Surrogate-model predictions

crystal, functional, remark, work of separation [J/m2]
Cmcm CaAg (001)/6H SiC (10-10) interface, estimated r2SCAN+rVV10, this method failed a lab check: work of separation, 2.67
P63/mmc Be (10-11)/Pm-3n Mo3Ge (100) interface, estimated r2SCAN+rVV10, -, 3.76
Fm-3m Al (100)/F-43m GaP (110) interface, estimated r2SCAN+rVV10, this method failed a lab check: work of separation, 1.22
P-6m2 TaN (11-20)/P2/c ZnWO4 (010) interface, estimated r2SCAN+rVV10, this method failed a lab check: work of separation, 2.38
Fm-3m Pd (110)/Cmcm YSi (111) interface, estimated r2SCAN+rVV10, -, 3.89
Mg(0001) on N-ended TaN(11−21) (ε-TaN structure), estimated r2SCAN+rVV10, "this method has passed no lab check, and failed one on pairs that react", 2.22
Cmcm HfSi2 (010)/Fd-3m LuIr2 (100) interface, estimated r2SCAN+rVV10, -, 4.86
I4/mcm CoSn2(101) on Pnnm CaCl2(010), estimated r2SCAN+rVV10, this method failed a lab check: work of separation, 0.27
I4/mcm Zr2Si (001)/Pm-3m HfRu (100) interface, estimated r2SCAN+rVV10, -, 5.69
Cmcm CrB (111)/I4/mcm Co2B (101) interface, estimated r2SCAN+rVV10, -, 6.44
I4/m Nb5Se4 (100)/Fm-3m HfC (100) interface, estimated r2SCAN+rVV10, -, 0.82
P6/mmm TaB2 (10-11)/Fm-3m CrN (100) interface, estimated r2SCAN+rVV10, this method failed a lab check: work of separation, 1.74
Im-3m Li(100) on R-3c AlF3(10-11), estimated r2SCAN+rVV10, this method failed a lab check: work of separation, 1.37
Ni (001) on WSi-terminated W5Si3 (110), estimated r2SCAN+rVV10, "this method has passed no lab check, and failed one on pairs that react", 4.97
P-3m1 Nd2O2Se(01-11) on Pnma BaBr2(101), estimated r2SCAN+rVV10, -, 0.55
P4/nmm ZrS (001)/R-3m BaSiF6 (10-10) interface, estimated r2SCAN+rVV10, this method failed a lab check: work of separation, 0.43